Read every value below as a machine-learned estimate of what the stated method would give, not as a calculation or measurement. Some random noise has been added.

The estimated HSE06 functional places the defect binding energy (pair and separate parts all uncharged, positive means bound) for interstitial vanadium in the first coordination shell of a single Ru interstitial in LaAlO3 at 1.6 eV.
Using estimated HSE06, we find that the association energy (energy released on pairing, with all species neutral) for Cu at a site normally held by Zn directly beside Te on the O sublattice in ZnO is 1.26 eV.
When a complex of the La-on-Ge substitution and an extra Pd atom between lattice sites at nearest-neighbour separation in SiGe (F-43m) (remark: all defects neutral) is treated with estimated HSE06, the defect-defect binding energy is about 2.1 eV.
At the estimated r2SCAN level, the relaxed work of separation (cost per unit area of detaching the film, with the impurity on the more favourable face) for In(101) bonded to ZrO2(210) (polar orthorhombic hafnia structure) with an amount of Mg equivalent to 1/3 ML in between (remark: not checked against measurements) is 1.1 J/m².
Evaluating the best-site segregation energy for the Al/Si(110) heterointerface hosting interstitial W (remark: an idealized interface) with estimated r2SCAN gives -3.2 eV.
Using estimated HSE06, we find that the neutral-state binding energy for interstitial W and an extra Nb atom between lattice sites side by side in Ge (Fd-3m) is 1.8 eV.
What does estimated HSE06 give for the pair stabilization energy (energy saved by combining two neutral defects into a neutral complex) of the Al interstitial captured by the W monovacancy in bulk 2H-WSe2? 3.79 eV.
